Estimates, from a fitted model

Per our discussion, Te0.3Se0.7O2 has an ML-estimated band gap of 3.66 eV.
Sample: Ba5In3.9Ga0.1Te4S7. Known ML-estimated band gap energy: 2.3 electronvolts.
The reference value for the ML-estimated band gap of NaIn$_{0.95}$Sn$_{0.05}$O$_2$ is 3.56 electronvolts.
As for NiSi$_3$As$_3$, its ML-estimated band gap is 0.66 electron volts.
"Na$_2$Ge$_2$Hg$_3$O$_8$","ML-estimated band-gap energy","3.77 electron volts"
Property summary for Pb$_{0.85}$Ag$_{0.15}$Se: ML-estimated band gap, 0.23 eV.
Answer: the room-temperature ML-estimated band gap energy of Tl8GeS6 is 1.4 electron volts.
The ML-estimated band gap of Ga(TeO4)H has a value of 4.21 eV.
La$_9$Pr$_2$Ga$_5$Fe$_3$O$_{27}$ features an ML-estimated energy gap of 1.95 eV.
Slide 4: Tl3Ge0.03Bi0.97Se3 at a glance
ML-estimated band gap: 1.1 eV
Input parameters for Cu$_2$Zn$_{0.9}$Cd$_{0.1}$SnS$_4$: ML-estimated bandgap = 1.8 electronvolts
Table 1. Selected properties of Ag8Sn0.85Ge0.15Se6. ML-estimated E_g: 0.85 electron volts
Summary
Li$_{0.6}$Rb$_{0.4}$F
ML-estimated band-gap energy: 11.70 eV
The ML-estimated band gap of Fddd K₂NbAgSe₄ is on the order of 2.57 eV.
The ML-estimated bandgap of Rb$_{0.02}$Ni$_{0.98}$O (space group Fm$\bar{3}$m) is close to 3.71 eV.
Update: GaAs$_{0.12}$P$_{0.88}$ ML-estimated bandgap is 2.19 electronvolts.